Zr3AuBi2 in P4/mmm by ML-r²SCAN -> plasma frequency 4.05 eV